Estimates, from a fitted model

# ML-estimated atomic volume [Å³/atom]; ML-estimated formation enthalpy [eV/atom]
Ba2NpO6 (P4_2/nmc) is 16.5 -3.01
Zr0.97U0.03Te2 (P-3m1) is 30 -1.01
Nb2Th3N6 is 14.7 -1.66
Rb2UN3 is 21 -0.86
Sr2YbPaO6 is 15.2 -3.67
thorium diboride (Fm-3m) is 13.7 -0.72
PTh2S2N3 is 17.0 -1.77
DyFeUO6 is 12.9 -3.06
UCr2O8 (Pbca) is 15.5 -2.25
RbUOs5O11F is 12.6 -1.63
UCr2O10 is 15.9 -2.12
GdTh3 is 33 -0.06
ThAl2Ge2 is 22 -0.51
Rb2ThP2O8 is 15.9 -3.04
K2MnPa4O12 is 14.9 -3.34
Tl2UCl6 is 30 -1.71
K2ThS3O12 is 13.7 -2.29
PuC4N2O12F4 (P2_1/c) is 13.4 -1.43
Th2CoH16O8F10 is 9.9 -1.99
NpAgSe2 is 24 -1.12
At2Cl0.25F0.75 is 33 -0.47
U3Ge4W4 is 18.1 -0.31
CdO12ThW3 is 13.8 -2.47
Sr2LuPaO6 (Fm-3m) is 15.3 -3.66
ThNi2Y3 (P6/mmm) is 24 -0.32
BaThAl2O6 is 12.0 -3.65
La11U4S22 (C2/m) is 24 -2.30
Na2UGeO6 is 13.9 -2.60